Output of a DFT surrogate for possibly hypothetical materials (not first-principles results).

crystal  symmetry  system  method  remark  result
TiO2  Pbca  Al on Ti's site  an ML model of the study of a defect (r2SCAN, against HSE06's band edges)  further charges may be stable  formation energy of the defect with the Fermi level at mid-gap, under growth conditions that favour it 0.52 eV
AgCaSbTe3As2  P2_1/c, no. 14  point defect Ag_Ca, under the most favorable growth conditions for the defect  ML-r2SCAN+rVV10 with HSE06 band edges  further charges may be stable  defect formation energy at mid-gap 0.20 eV
TaZnO3F  P-1, no. 2  point defect Ti_O, under the most favorable growth conditions for the defect  ML-r2SCAN with HSE06 band edges  further charges may be stable  defect formation energy at mid-gap 1.65 eV
Be3Te2S  Cc, no. 9  point defect Mg_Be, under the most favorable growth conditions for the defect  ML-r2SCAN+rVV10 with HSE06 band edges  further charges may be stable  defect formation energy at mid-gap 0.55 eV
AlAg2BS4  I-4, no. 82  point defect V_S, under the most favorable growth conditions for the defect  ML-r2SCAN with HSE06 band edges  further charges may be stable  defect formation energy at mid-gap 2.35 eV
Sr2Si (distrontium silicide)  Pnma, no. 62  point defect Li_Sr, under the most favorable growth conditions for the defect  ML-r2SCAN with HSE06 band edges  further charges may be stable  defect formation energy at mid-gap 0.70 eV
ordered Mg0.5Cd0.5Te  P3m1, no. 156  point defect Li_Mg, under the most favorable growth conditions for the defect  ML-r2SCAN+rVV10 with HSE06 band edges  further charges may be stable  defect formation energy at mid-gap 0.14 eV
ordered Zr0.75Ti0.25O2  I-42m, no. 121  point defect N_O, under the most favorable growth conditions for the defect  ML-r2SCAN with HSE06 band edges  further charges may be stable  defect formation energy at mid-gap 1.70 eV
MgY2S4  Pnma, no. 62  point defect V_Y, under the most favorable growth conditions for the defect  ML-r2SCAN with HSE06 band edges  further charges may be stable  defect formation energy at mid-gap 2.51 eV
MgTa2N3  P63/mcm  interstitial S  an ML model of the study of a defect (r2SCAN, against HSE06's band edges)  further charges may be stable  formation energy of the defect with the Fermi level at mid-gap, under growth conditions that favour it 8.15 eV
Cu6Sb4S9  P1  Sn on Sb's site, in the growth that favours it most  ML-r2SCAN with HSE06 band edges  further charges may be stable  defect formation energy at mid-gap 0.22 eV
Pb2Ac2O5  P4_2/m, no. 84  point defect Cl_O, under the most favorable growth conditions for the defect  ML-r2SCAN with HSE06 band edges  further charges may be stable  defect formation energy at mid-gap 1.23 eV
ordered Mg0.5Hg0.5VAgO4  P2_1, no. 4  point defect Hg_Ag, under the most favorable growth conditions for the defect  ML-r2SCAN with HSE06 band edges  further charges may be stable  defect formation energy at mid-gap 0.26 eV
ordered Ga0.8Al0.2Sb  R3m, no. 160  point defect Mg_Al, under the most favorable growth conditions for the defect  ML-r2SCAN+rVV10 with HSE06 band edges  further charges may be stable  defect formation energy at mid-gap 0.29 eV
VCa3N3  Cmcm, no. 63  point defect C_i, under the most favorable growth conditions for the defect  ML-r2SCAN with HSE06 band edges  further charges may be stable  defect formation energy at mid-gap 2.54 eV
SiSeO  P2_1/c, no. 14  vanadium on the Si site  an ML model of the study of a defect (r2SCAN+rVV10, against HSE06's band edges)  further charges may be stable  formation energy of the defect with the Fermi level at mid-gap, under growth conditions that favour it 1.45 eV
V2ZnMgBaO8  Iba2, no. 45  point defect Ca_Mg  an ML model of the study of a defect (r2SCAN, against HSE06's band edges)  further charges may be stable  formation energy of the defect with the Fermi level at mid-gap, under growth conditions that favour it 0.87 eV
Cu4BaSe3  Cmcm, no. 63  point defect Mg_Ba  an ML model of the study of a defect (r2SCAN+rVV10, against HSE06's band edges, with one trapped carrier's self-interaction removed)  further charges may be stable  formation energy of the defect with the Fermi level at mid-gap, under growth conditions that favour it 1.06 eV
ordered AgAlTe0.5Se1.5  C2, no. 5  point defect N_Te, under the most favorable growth conditions for the defect  ML-r2SCAN+rVV10 with HSE06 band edges  further charges may be stable  defect formation energy at mid-gap 2.34 eV
SrMgB2O5  P1  interstitial H, in the growth that favours it most  ML-r2SCAN with HSE06 band edges  further charges may be stable  defect formation energy at mid-gap 1.43 eV
AlCdCuTe3  Cm, no. 8  point defect Bi_Te, under the most favorable growth conditions for the defect  ML-r2SCAN+rVV10 with HSE06 band edges  further charges may be stable  defect formation energy at mid-gap 0.86 eV
MgSnAsP  Cc  Si on As's site  an ML model of the study of a defect (r2SCAN, against HSE06's band edges)  further charges may be stable  formation energy of the defect with the Fermi level at mid-gap, under growth conditions that favour it 2.22 eV
AlAsTe  Pca21  Al on Te's site, in the growth that favours it most  ML-r2SCAN with HSE06 band edges  further charges may be stable  defect formation energy at mid-gap 2.45 eV
YLuO3  P6_3cm, no. 185  point defect Lu_i, under the most favorable growth conditions for the defect  ML-r2SCAN with HSE06 band edges  further charges may be stable  defect formation energy at mid-gap 0.03 eV
IrLiCs3O4  C2/c, no. 15  point defect V_Li, under the most favorable growth conditions for the defect  ML-r2SCAN with HSE06 band edges  further charges may be stable  defect formation energy at mid-gap 0.45 eV
Lu4C7  P2_1/c, no. 14  point defect V_C, under the most favorable growth conditions for the defect  ML-r2SCAN with HSE06 band edges  further charges may be stable  defect formation energy at mid-gap 0.08 eV
AlNbO4 (aluminum niobate)  C2/m, no. 12  point defect Ti_Nb, under the most favorable growth conditions for the defect  ML-r2SCAN with HSE06 band edges  further charges may be stable  defect formation energy at mid-gap 0.13 eV
ordered Ga0.5Al0.5N  P3m1, no. 156  vanadium on the Ga site, under the most favorable growth conditions for the defect  ML-r2SCAN with HSE06 band edges  further charges may be stable  defect formation energy at mid-gap 1.30 eV
YZn2AuO4  P-3m1  Zn vacancy, in the growth that favours it most  ML-r2SCAN with HSE06 band edges  further charges may be stable  defect formation energy at mid-gap 1.89 eV
Ce2FHCl2  Ibam  H on Cl's site  an ML model of the study of a defect (r2SCAN, against HSE06's band edges)  further charges may be stable  formation energy of the defect with the Fermi level at mid-gap, under growth conditions that favour it 1.25 eV
ordered Sb2Te0.5S2.5  Pmc2_1, no. 26  point defect V_Te, under the most favorable growth conditions for the defect  ML-r2SCAN+rVV10 with HSE06 band edges  further charges may be stable  defect formation energy at mid-gap 0.69 eV
ordered ZnSe0.25S0.75  P-43m, no. 215  point defect Al_Zn, under the most favorable growth conditions for the defect  ML-r2SCAN with HSE06 band edges  further charges may be stable  defect formation energy at mid-gap -0.27 eV